Machine-learning estimates for possibly hypothetical materials (not simulated directly)

Calculations on monolayer WS2 on TiS2 with ML-r²SCAN+rVV10 with HSE06 band edges (remark: this method failed a lab check) yield an electron Schottky barrier of 1.90 eV.

Calculations on 1L SnO on an Al(110) electrode with ML-r²SCAN+rVV10 with HSE06 band edges (remark: this method failed a lab check) yield an electron Schottky barrier of 1.63 eV.

Calculations on 1L MoTe₂ on a 1T-TaS₂ electrode with ML-r²SCAN+rVV10 with HSE06 band edges (remark: this method failed a lab check) yield an electron Schottky barrier of 1.16 eV.

With ML-r²SCAN+rVV10 with HSE06 band edges, we obtain for 1L MoSe₂ on a Tl(0001) electrode (remark: this method failed a lab check) an electron Schottky barrier of 0.36 eV.

Calculations on 1L Bi₂Se₃ on a Hf(0001) electrode with ML-r²SCAN+rVV10 with HSE06 band edges (remark: this method failed a lab check) yield an electron Schottky barrier of -0.48 eV.

With ML-r²SCAN+rVV10 with HSE06 band edges, we obtain for 1L WSSe (S side down) on a TaC(100) electrode (remark: this method failed a lab check) an electron Schottky barrier of 0.19 eV.

With ML-r²SCAN+rVV10 with HSE06 band edges, we obtain for 1L phosphorene on a Zn(0001) electrode (remark: this method failed a lab check) an electron Schottky barrier of 0.35 eV.

With ML-r²SCAN+rVV10 with HSE06 band edges, we obtain for 1L WSi₂N₄ on a Cr(110) electrode (remark: this method failed a lab check) an electron Schottky barrier of 0.43 eV.

Calculations on monolayer HfSe2 on Ru(10-11) with ML-r²SCAN+rVV10 with HSE06 band edges (remark: this method failed a lab check) yield an electron Schottky barrier of 0.29 eV.

Calculations on 1L α-In₂Se₃ (octahedral In down) on a Sn(100) electrode with ML-r²SCAN+rVV10 with HSE06 band edges (remark: this method failed a lab check) yield an electron Schottky barrier of -0.46 eV.

Calculations on 1L ZrS₃ on a HfTe₂ electrode with ML-r²SCAN+rVV10 with HSE06 band edges (remark: this method failed a lab check) yield an electron Schottky barrier of 0.27 eV.

Calculations on monolayer arsenene on Cu(111) with ML-r²SCAN+rVV10 with HSE06 band edges (remark: this method failed a lab check) yield an electron Schottky barrier of 0.65 eV.

Calculations on 1L PdSe₂ on a Rh(100) electrode with ML-r²SCAN+rVV10 with HSE06 band edges (remark: this method failed a lab check) yield an electron Schottky barrier of 0.97 eV.

Calculations on 1L HfSe₂ on a Ru(112̄0) electrode with ML-r²SCAN+rVV10 with HSE06 band edges (remark: this method failed a lab check) yield an electron Schottky barrier of 0.40 eV.

Calculations on 1L GeS on a Cu(111) electrode with ML-r²SCAN+rVV10 with HSE06 band edges (remark: this method failed a lab check) yield an electron Schottky barrier of 0.99 eV.

Calculations on 1L SnO on a Ni(100) electrode with ML-r²SCAN+rVV10 with HSE06 band edges (remark: this method failed a lab check) yield an electron Schottky barrier of 1.87 eV.

With ML-r²SCAN+rVV10 with HSE06 band edges, we obtain for 1L MoTe₂ on an AuAl₂(111) electrode (remark: this method failed a lab check) an electron Schottky barrier of 0.54 eV.

Calculations on 1L MoSSe (Se side down) on a Cd(101̄0) electrode with ML-r²SCAN+rVV10 with HSE06 band edges (remark: this method failed a lab check) yield an electron Schottky barrier of 0.68 eV.

With ML-r²SCAN+rVV10 with HSE06 band edges, we obtain for 1L Bi₂Te₃ on a Mo(111) electrode (remark: this method failed a lab check) an electron Schottky barrier of -0.73 eV.

Calculations on 1L MoSe₂ on a Bi(011̄2) electrode with ML-r²SCAN+rVV10 with HSE06 band edges (remark: this method failed a lab check) yield an electron Schottky barrier of 0.55 eV.

With ML-r²SCAN+rVV10 with HSE06 band edges, we obtain for 1L ZrNCl on a Rh(100) electrode (remark: this method failed a lab check) an electron Schottky barrier of 0.16 eV.

With ML-r²SCAN+rVV10 with HSE06 band edges, we obtain for 1L PtS₂ on a Ni(100) electrode (remark: this method failed a lab check) an electron Schottky barrier of 1.25 eV.

Calculations on 1L MoSi₂N₄ on a Rh(100) electrode with ML-r²SCAN+rVV10 with HSE06 band edges (remark: this method failed a lab check) yield an electron Schottky barrier of 0.40 eV.

Calculations on monolayer phosphorene on Sn(101) with ML-r²SCAN+rVV10 with HSE06 band edges (remark: this method failed a lab check) yield an electron Schottky barrier of 0.46 eV.